Predictions of a model fitted to DFT for materials that may not exist (not first-principles results)

| Formula | Space group | Functional | Elastic constant (C66) [GPa] |
|---|---|---|---|
| InNbPdY | P4mm | ML-r2SCAN | 48.6 |
| C6H8O4V | Fmm2 | ML-r2SCAN+rVV10 | 11.1 |
| Ag3Zn9Sr | C2/m | ML-r2SCAN | 24.3 |
| Sr2MnFeS2O2 | Cc | ML-r2SCAN | 34.9 |
| IrBiF7 | P21/c | ML-r2SCAN | 22.9 |
| Pb2Mn | I4/mcm | ML-r2SCAN | 23.4 |
| H18Pb3Br2N6Cl4 | C2/m | ML-r2SCAN+rVV10 | 6.4 |
| Sr5P3F | I4/mcm | ML-r2SCAN+rVV10 | 28.6 |
| AlF2 | I4/mmm | ML-r2SCAN | 39.2 |
| Tm2MgPdO6 | P21/c | ML-r2SCAN | 102.8 |
| Al3Cd2Ag4 | Amm2 | ML-r2SCAN | 38.1 |
| In8Si5P8Rh35 | Pm | ML-r2SCAN | 79.1 |
| AlGa2CuY | I-4m2 | ML-r2SCAN | 61.8 |
| V2ZnSi2Au | P4mm | ML-r2SCAN | 95.7 |
| Ac3V2H2O5 | Immm | ML-r2SCAN | 71.2 |
| Mn5Se4S | Immm | ML-r2SCAN | 37.4 |
| Al4Ir5Co | P4/mmm | ML-r2SCAN | 141.5 |
| WZrSc2Te | P4/mmm | ML-r2SCAN | 59.7 |
| Co6Zr5Mg | Immm | ML-r2SCAN | 72.1 |
| MnSiAs2O8 | Cmmm | ML-r2SCAN+U | 56.5 |
| SrZr2O2 | I4/mmm | ML-r2SCAN | 79.8 |
| Cr2HfTe9 | P4/mmm | ML-r2SCAN | 31.0 |
| Pd3Ta4Mg | P4/mmm | ML-r2SCAN | 44.6 |
| Y2Ca4Ba9 | P42/mnm | ML-r2SCAN | 9.7 |
| Ac6Si2SbTe3 | C2/c | ML-r2SCAN | 26.0 |
| PdC4 | P21/c | ML-r2SCAN | 50.7 |
| In7GaAg3Ge | P422 | ML-r2SCAN | 15.7 |
| Sn2ZnMg | Cmcm | ML-r2SCAN | 9.4 |
| Cu2Bi3TaV6O24 | P1 | ML-r2SCAN+U | 35.2 |
| NbO2F2 | P-1 | ML-r2SCAN+rVV10 | 35.3 |
| Ga4V4YCa | P4/mmm | ML-r2SCAN | 80.7 |
| Mn2CaPO4 | C2/c | ML-r2SCAN+U | 34.2 |